Surrogate-model predictions

{"formula": "4H-SiC", "case": "substitutional B impurity at the Si site neighboring interstitial Mn", "xc": "ML-predicted HSE06", "binding energy (positive if they attract) (B_Si(-1) + Mn_i(0) → B_Si–Mn_i(-1)) [eV]": 0.95}
{"formula": "HfO2", "sg": "Pca21", "case": "interstitial H next to interstitial Ni", "xc": "ML-HSE06", "binding energy (positive if they attract) (H_i(-1) + Ni_i(-2) → H_i–Ni_i(-3)) [eV]": 0.36}